ML estimates for possibly hypothetical materials (not first-principles results)

Calculations on a-Ga7Ge35Te31Se27 (at.%) with ML-DFT-HSE06 (remark: a learned potential made the glass) yield a predicted band gap (tail states excluded) of 1.54 eV. Calculations on the (01-1) surface plane of triclinic LaAg4HgBS6 in P-1 with ML-DFT-r2SCAN yield a VBM depth below vacuum of 5.52 eV. With ML-r2SCAN+rVV10 with HSE06 band edges, we obtain for Fdd2 PtF4(010) on Fd-3m Si(110), fit 3 a valence band offset (PtF4 relative to Si) of -1.68 eV. Calculations on the (100) surface plane of monoclinic Si3MoO8 in C2/m with ML-DFT-r2SCAN yield a specific surface energy of 0.84 J m⁻².